ML-r²SCAN+rVV10 with HSE06 band edges gives hexagonal Mg (10-10) on top of rhombohedral NdAlO3 (10-11) (remark: this method failed a lab check; 4f levels left out) an n-SBH of 0.96 eV.

ML-r2SCAN gives W28Ca23Y8B41 glass (remark: a learned potential made the glass) a density of 6.42 g/cm3.

an ML model of a dielectric-dependent hybrid + spin-orbit coupling predicts that PbZr0.25Ti0.75O3/CaSnO3 on SrTiO3(001) (remark: this method failed a lab check) has a conduction-band edge of CaSnO3 above that of PbZr0.25Ti0.75O3 of 0.92 eV.

ML-r²SCAN+rVV10 with HSE06 band edges predicts that a vacancy on the oxygen sublattice in C16H17NO2S [#4] (remark: further charges may be stable) has a (0/-1) CTL above the VBM of 4.09 eV.

ML-r²SCAN+rVV10 gives hexagonal WSe2 (0001) with a cubic AlP (111)B overlayer (remark: this method failed a lab check) a work of interfacial separation of 0.42 J/m².

ML-r2SCAN predicts that the (01-15) surface of CsB2 [R-3m] has a WF of 1.93 eV.

ML-r²SCAN+rVV10 with HSE06 band edges gives Fm-3m Cs2SnCl6(111) on C2/c BiO2(100) a valence-band edge of Cs2SnCl6 above that of BiO2 of -1.61 eV.

ML-r2SCAN gives the (10-11) surface of RaGa2O4 [P6322] a valence band maximum below the vacuum level of 4.85 eV.

ML-r2SCAN predicts that the interface between Hf3Lu and amorphous HfSiO4 (remark: a learned potential made the glass; this method failed a lab check) has an effective work function of 3.78 eV.

ML-r2SCAN gives 84.4SiO2·15.6Ta2O5 glass (remark: a learned potential made the glass) a low-frequency dielectric constant of 6.11.

an ML model of a dielectric-dependent hybrid + spin-orbit coupling gives the β-In0.25Ga1.75O3/β-Al0.75Ga1.25O3 heterojunction on a (001) β-Al1.25In0.25Ga0.5O3 substrate (remark: this method failed a lab check) a valence-band edge of β-In0.25Ga1.75O3 above that of β-Al0.75Ga1.25O3 of 0.09 eV.

ML-r²SCAN+rVV10 predicts that the (101) surface of AcCu3 [Pnma] has a specific surface energy of 1.12 J/m².

ML-r2SCAN gives the Ca-Pd-Al compound CaPd6Al5 [#65] an estimated VBM–CBM gap of 0.00 eV.

ML-r²SCAN+rVV10 gives Hg2SnS4 (001) (Imma) [spinel (100)] with a cubic BaZrO3 (100) overlayer (remark: this method failed a lab check) a work of interfacial separation of 0.74 J/m².

ML-HSE06 gives Y3Ga5SiO14 [#143] an estimated VBM–CBM gap of 5.45 eV.

ML-r2SCAN gives Y4Ti3ZnCu4Sn6 [#65] a modulus of rigidity (G) of 56 GPa.

ML-r2SCAN predicts that amorphous Si61Hf16Co13Ti10 oxide (remark: a learned potential made the glass) has a low-frequency dielectric constant of 6.81.

ML-r2SCAN gives the PdSn3/F-terminated diamond (001) interface a specific interfacial energy of -3.31 J/m².

ML-HSE06 + spin-orbit coupling gives the In0.125Ga0.875As0.125Sb0.875/GaAs0.375Sb0.625 heterojunction on a (001) GaAs substrate (remark: this method failed a lab check) a conduction-band edge of GaAs0.375Sb0.625 above that of In0.125Ga0.875As0.125Sb0.875 of 0.10 eV.

ML-r2SCAN predicts that GaSbPd4Au [P1] has a modulus of rigidity (G) of 32.3 GPa.

ML-r2SCAN gives a TiGe4O10(-1 1 2) slab [#2] (from the bulk band edges) a valence band maximum below the vacuum level of 8.16 eV.

ML-HSE06 predicts that BaMgVF6 [P21] has an estimated VBM–CBM gap of 3.77 eV.

ML-r2SCAN predicts that LaY7Zn2Ni2F32 [#8] has a modulus of rigidity (G) of 36.3 GPa.

ML-HSE06 gives the (01-11) surface of Th2N2S [P-3m1] (from the bulk band edges) a valence band maximum below the vacuum level of 4.92 eV.